Crystal & Space group & System & Functional & Remark & Result \\
\hline
orthorhombic BaP₂O₂C₂(010) surface & Pbcn & from the bulk band edges & ML-r²SCAN & - & ionization potential (IP) 5.2 eV \\
EuSi2 on H-terminated diamond(001) & - & - & ML-r2SCAN with HSE06 band edges & this method failed a lab check & n-SBH 3.7 eV \\
monoclinic CuNbO₃(110) covered by monoclinic MoO₂(010) & - & - & ML-r2SCAN+rVV10 with HSE06 band edges & this method failed a lab check & n-SBH 0.9 eV \\
V₃Ge/Si(110) interface, with segregated Y & - & - & ML-r²SCAN & - & specific interface energy γi 0.2 J m⁻² \\